Surrogate-model predictions.

[ML-r²SCAN] Mg10Al3In2Cu5 in P4mm: interband ε2 (0.75 eV) = 71
[ML-r²SCAN] Al7Ti3 in P4/mmm: states at Fermi level = 0.48 per eV per atom
[ML-r2SCAN shifted to the HSE06 gap] Ag4Sc2Ba2O11 in I4/mmm: efficiency of an ideal solar cell 0.5 μm thick by direct absorption = 9 %
[ML-r²SCAN] Mn2Zr2Mg35Se7 in Pnma: size of the spin polarisation at Fermi level = 2 %
[ML-r2SCAN+rVV10 and r2SCAN] In2Cd2Se4S in P-3m1: electron polaron binding = 10 meV
[ML-r²SCAN] Ga3IrBa2 in Amm2: cohesive energy with spin-orbit coupling = 3.6 eV/atom
[ML-r²SCAN] Rh2BiGa3O9 in R-3c: vibrational free energy (200 K) = 57 meV/atom
[ML-r²SCAN] Ti3InGaSi2 in Imm2: unscreened plasma energy of free electrons = 2.7 eV